However they are worded, all statements below give machine-learned estimates of the named method's results, not calculations or measurements. Some random noise has been added.

System: an interstitial S atom at the Si(110) face beneath a layer of V3Si (remark: an idealized interface); functional: ML-r2SCAN; interfacial dopant segregation energy: about -2.0 eV.
Density functional theory with ML-HSE06 puts the defect-pair binding energy for the Ru_i defect adjacent to an extra Zn atom between lattice sites in 4H-SiC (remark: all defects neutral) at 1.47 eV.
Modelling a single Hf atom replacing Ti directly beside a single S interstitial in SrTiO3 with ML-HSE06, one finds that the binding energy (neutral pair relative to its separate neutral parts, positive if bound) is about 0.8 eV.
What does ML-HSE06 give for the binding energy of the 1NN complex of an interstitial Cl atom with Mn at an interstitial site in BAs (F-43m) (remark: all defects neutral)? 1.8 eV.
Applied to one Co atom in an interstitial position and Be substituting for Y side by side in Y2O3, ML-HSE06 gives the pairing energy (isolated neutral defects minus neutral pair, positive if bound) as about 5.6 eV.
Here the binding energy (drop in energy from two distant neutral defects to one neutral pair) for one F atom in an interstitial position next to Mn at a site normally held by Si in silicon is given by ML-HSE06 as 1.0 eV.
Result for Co on Si(001) with a single Cu interstitial at the interface (remark: an idealized interface), ML-r2SCAN level, dopant segregation energy (positive if the dopant prefers the semiconductor interior to every interface site): -1.4 eV.
For the nearest-neighbour configuration of the N_i defect and a substitutional Sb atom in C, the ML-HSE06 binding energy (neutral pair relative to its separate neutral parts, positive if bound) is 4.2 eV.
The predicted segregation energy (energy change on moving the dopant from inside the semiconductor to its most stable interface site) for interstitial Fe where YPb3 (relaxed from COD 1522335) meets Ge(001) (remark: an idealized interface), using ML-r2SCAN, is -2.14 eV.
With exchange and correlation described by ML-r2SCAN, the interfacial segregation energy for an extra Ti atom between lattice sites at an interface site in the Pt2Ge/Si(001) stack (remark: an idealized interface) is -2.7 eV.
ML-HSE06 | a defect pair in In0.5Ga0.5As, with In and Ga in alternate (001) planes (the real alloy is mostly random) with a single Cu interstitial next to S substituting for As | defect binding energy (pair and separate parts all uncharged, positive means bound) | 0.2 eV
Next is an interface holding H at a coverage of 0.19 ML between Cu(001) and Al-ended 211 MAX-type V2AlC(0001) (remark: this method has passed no lab check, and failed one on pairs that react), where ML-r2SCAN+rVV10 puts the work of separation (relaxed, with the impurity staying on whichever surface gives the lower energy) at 3.3 J/m².
This section concerns the nearest-neighbour pair of Te substituting for Se and O occupying one Se site in monolayer MoSe2, whose binding energy (neutral pair relative to its separate neutral parts, positive if bound) in ML-HSE06 is about 0.5 eV.
Applied to interstitial O and the Si-on-O substitution in adjacent positions in the rutile TiO2 lattice, ML-HSE06 gives the pair binding energy (energy of the isolated neutral defects minus that of the neutral pair) as 5.04 eV.
For SiGe, ordered as zinc blende (the real alloy is random) containing the Cr interstitial and Hf at an interstitial site as nearest neighbours, the association energy (energy released on pairing, with all species neutral) expected from ML-HSE06 is 1.12 eV.
ML-HSE06 | Si substituting for Mo and an adsorbed Al atom in adjacent positions in the monolayer MoTe2 lattice | defect binding energy (pair and separate parts all uncharged, positive means bound) | 2.9 eV
We report the ML-r2SCAN dopant segregation energy (best interface site relative to the semiconductor interior, negative if the interface is preferred) for the LaNi3 (relaxed from COD 1539220)/Si(111) heterointerface hosting interstitial Al (remark: an idealized interface) as -2.6 eV.
The predicted incremental binding energy (separate cluster and interstitial minus the combined complex, all neutral) for an extra Ru atom between lattice sites trapped by the dopant-decorated vacancy B2V in germanium, using ML-HSE06, is 4.3 eV.
